Within ML-r2SCAN and r2SCAN+rVV10, strontium bromide (P-62m) is found to have an electronic permittivity of 3.46.
Within ML-r2SCAN+U, O3ScV (P-1) is found to have a bulk modulus of 193 GPa.
Fe9Mn9Ni3PdTl2 (R-3m) was studied in ML-r2SCAN meta-GGA, where its shear modulus equals 47.5 GPa.
Within an ML model of a dielectric-dependent hybrid+SOC, a PbHf0.25Sn0.75O3/NaSbO3 heterostructure on LSAT(001) (remark: this method failed a lab check) is found to have an electron barrier from the first layer into the second of -1.34 eV.